Estimates, from a fitted model

# ML-estimated band gap [eV]; ML-estimated heat of formation [eV/atom]
Cd₂HgTe₅ = 0.82 -0.26
Nb₂SO₈ = 3.53 -2.29
Ca₃Gd₂B₄O₁₂ = 6.36 -3.31
Ga₀.₃MgAl₁.₇Se₄ = 3.37 -1.20
Ge₀.₇₉Sn₀.₂₁O₂ = 4.27 -1.96
Cs₂SnP₂S₄.₅Se₁.₅ = 2.48 -0.79
PrTeBO₂ = 2.71 -2.59
CaZrO0.1S2.9 = 2.15 -2.08